formula & space group & functional & estimated band gap [eV] \\
\hline
Be$_5$CO$_5$ & R32 & ML-HSE06 & 3.26 \\
In$_2$W$_3$Cl$_9$ & C2/m & ML-HSE06 & 2.72 \\
Ba$_2$CaCrN$_4$ & Pmmn & ML-HSE06 & 2.00 \\
K$_2$OsOFI$_5$ & Pnma & ML-HSE06 & 1.61 \\
Y$_4$AsP$_2$Se & P2/m & ML-HSE06 & 0.00 \\
Gd$_6$WO$_{12}$ & Pmm2 & ML-DD-r2SCANH with spin-orbit coupling & 5.05 \\
Cs4SeCl2 & Cmmm & ML-HSE06 & 2.20 \\
KTl2InCl4 & P2/m & ML-HSE06 & 2.52 \\